# Predictions of a model fitted to DFT for possibly hypothetical materials

crystal; space group; system; method; remark; result
PbAgBr3; No. 8; -; ML-r2SCAN+rVV10; -; mh* 1.39 m0
ordered Mg0.2Cd0.8Te; No. 82; -; ML-r2SCAN+rVV10; -; formation energy -0.61 eV atom⁻¹
AlAu8Ge2; No. 71; -; ML-DFT-HSE06; -; predicted energy gap 0.00 eV
MoC (10-10) [P-6m2] deposited on BaTiO3 (100) [P4mm]; -; -; ML-r2SCAN+rVV10 with HSE06 band edges; this method failed a lab check; Ec − EF at the interface 1.05 eV
Cu3Ta2O8; No. 2; -; ML-PBEsol+U; -; εs 15.6
La (100) [Fm-3m] deposited on SrN6 (001) [Fddd]; -; -; ML-r2SCAN+rVV10 with HSE06 band edges; this method failed a lab check; Ec − EF at the interface 0.80 eV
InPO4; No. 62; (101) facet; ML-r2SCAN+rVV10; -; IP 7.74 eV
Cu2NdSr2SbO8; No. 140; (116) facet, from the bulk band edges; ML-DFT-HSE06; 4f levels left out; IP 6.32 eV